Estimates for ideal, clean interfaces

ML-predicted r2SCAN+rVV10 gives Pnma TiSi(110) on I4/mmm Dy2O2Te(102) (remark: this method failed a lab check: work of separation) a separation work of 1.31 J/m2. ML-predicted r2SCAN+rVV10 gives Cmcm Sr2Ta2O7(010) on Pnma CaZrO3(010) a separation work of 1.29 J/m2. ML-predicted r2SCAN+rVV10 predicts that Pnnm CrB4(100) on Pm-3m Ba3SnO(100) has a separation work of 2.89 J/m2. ML-predicted r2SCAN+rVV10 predicts that a hexagonal Tm (0001)/tetragonal Cs2HgO2 (110) stack (remark: this method failed a lab check: work of separation) has a separation work of 2.62 J/m2. ML-predicted r2SCAN+rVV10 predicts that a hexagonal YGa2 (0001)/hexagonal Ho (0001) stack has a separation work of 2.91 J/m2. ML-predicted r2SCAN+rVV10 gives Pm-3n Nb3Sn(100) on Pnma ZrGe(110) a separation work of 3.53 J/m2. ML-predicted r2SCAN+rVV10 gives Mo(110) on SrVO3(110) (cubic perovskite structure) (remark: this method has passed no lab check, and failed one on pairs that react) an ideal work of separation (W_sep) of 2.33 J/m2. ML-predicted r2SCAN+rVV10 predicts that an α-Ti3AlC2 (0001)/orthorhombic Cu2GeTe3 (010) stack has a separation work of 2.66 J/m2. ML-predicted r2SCAN+rVV10 predicts that a hexagonal Mo2GaC (10-10)/rhombohedral Y2C (0001) stack has a separation work of 2.21 J/m2. ML-predicted r2SCAN+rVV10 gives a cubic InAs (110)/NaCl-type NaI (110) stack a separation work of 0.53 J/m2. ML-predicted r2SCAN+rVV10 gives a trigonal Ti3O (0001)/cubic PrH2 (111) stack a separation work of 2.32 J/m2. ML-predicted r2SCAN+rVV10 gives Zr (0001) bonded to YAlO3 (100) (remark: this method failed a lab check: a work of adhesion's change between two substrates) an ideal work of separation (W_sep) of 2.27 J/m2. ML-predicted r2SCAN+rVV10 predicts that P63/mmc Cr2AlC(10-10) on Fm-3m VH2(110) has a separation work of 2.67 J/m2. ML-predicted r2SCAN+rVV10 gives a L12 TmIn3 (100)/trigonal MgBr2 (0001) stack (remark: this method failed a lab check: work of separation) a separation work of 0.35 J/m2. ML-predicted r2SCAN+rVV10 predicts that a B2 SmRh (111)/face-centered cubic Rh (111) stack has a separation work of 3.84 J/m2. ML-predicted r2SCAN+rVV10 gives an α-Ti3AlC2 (0001)/rhombohedral SrCN2 (01-12) stack (remark: this method failed a lab check: work of separation) a separation work of 1.38 J/m2.